{"formula": "R-3m PtCoO2(01-12) on Pnma Pt3Ge2(100)", "xc": "ML-r2SCAN+rVV10", "remark": "this method failed a lab check", "work of separation W_sep [J m-2]": 2.05}